Machine-learning estimates, not calculations

When interstitial Mn diffusion in SiC (space group P63mc) (4H, charge 0) is calculated with ML-predicted HSE06, the migration barrier is 2.27 eV.

When F(i) with charge -1 in TiO2 (space group P42/mnm) (rutile) is calculated with estimated r2SCAN, the activation energy for migration is 0.65 eV.

We ran ML-predicted HSE06 on Si_i, q = 0 in Ga2O3 (space group C2/m) (β-phase) and found that its energy barrier for diffusion (excluding formation) is 0.62 eV.

When the +1 state of Na_int in ZrO2 (space group P42/nmc) (tetragonal) is calculated with ML-estimated r2SCAN, the long-range migration barrier is 2.14 eV.

When tantalum migration by the vacancy mechanism in Si (space group Fd-3m) (diamond-cubic, on Si's site, paired with a vacancy of Si, charge +1) is calculated with estimated HSE06, the migration barrier is 2.24 eV.

We ran ML-predicted r2SCAN on the 0 state of the interstitial Pd atom in SnO2 (space group P42/mnm) (rutile) and found that its activation energy for migration is 0.41 eV.

When the Ga_O-V_O pair carrying total charge +1 in HfSiO4 (space group I41/amd) (zircon-type) is calculated with ML-r2SCAN, the migration barrier is 3.24 eV.

When Fe(i) in the +1 charge state in ZrSiO4 (space group I41/amd) (zircon-type) is calculated with estimated r2SCAN, the energy barrier for diffusion (excluding formation) is 0.44 eV.

When vacancy-assisted Mn on Mg sites (with V_Mg), q = -2 in MgO (rock-salt) is calculated with surrogate r2SCAN, the migration barrier is 2.16 eV.

We ran surrogate r2SCAN on interstitial W [+1] in ZnSe (space group F-43m) (zinc-blende) and found that its diffusion barrier is 0.96 eV.

We ran estimated HSE06 on interstitially diffusing N carrying total charge 0 in GaP (zinc-blende) and found that its rate-limiting migration barrier is 1.4 eV.

We ran ML-r2SCAN on N on the O site paired with a O vacancy, q = -1 in ZnO (space group P63mc) (wurtzite) and found that its diffusion barrier is 2.69 eV.

We ran ML-HSE06 on the +1 state of Cr atom at an interstitial site in C (space group Fd-3m) (diamond-cubic) and found that its energy barrier for diffusion (excluding formation) is 2.08 eV.

We ran ML-predicted r2SCAN on W on interstitial sites with charge +6 in In2O3 (bixbyite) and found that its diffusion barrier is 1.78 eV.